Surrogate-model predictions

Interstitial Co directly beside a single S atom replacing Si in diamond cubic Si (Fd-3m) was studied in estimated HSE06, where its binding energy (attraction positive) for S_Si(0) + Co_i(0) → S_Si–Co_i(0) equals 0.98 eV.

Within ML-estimated HSE06, Ta on Ga's site next to Ta on Ga's site in beta-Ga2O3 is found to have a binding energy (attraction positive) for Ta_Ga(0) + Ta_Ga(+1) → Ta_Ga–Ta_Ga(+1) of 0.45 eV.

Within estimated HSE06, the O_C-F_i pair in diamond (remark: shallow levels aren't counted) is found to have a 0/-1 level below the conduction band minimum of 1.64 eV.

Within ML-HSE06, an extra, interstitial lithium atom beside niobium replacing a zinc atom in wurtzite ZnO (remark: shallow levels aren't counted) is found to have a transition level above valence band (+3/+2) of 1.54 eV.

Diffusion of interstitial vanadium in zircon-type ZrSiO4 (No. 141) (q=+3) was studied in ML-r2SCAN, where its migration barrier equals 0.55 eV.

Within ML-estimated r2SCAN, mobile interstitial Mn with charge +1 in BAs (F-43m) (zinc-blende) is found to have an activation energy for migration of 2.01 eV.

Fe migration by the interstitial mechanism in HfO2 (Pca21) (polar orthorhombic, charge +2) was studied in ML-predicted HSE06, where its hopping barrier for long-range diffusion equals 2.48 eV.

Na on Si's site next to P on Si's site in α-quartz SiO2 was studied in estimated HSE06, where its binding energy (positive if they attract) (between neutral defects) equals 6.48 eV.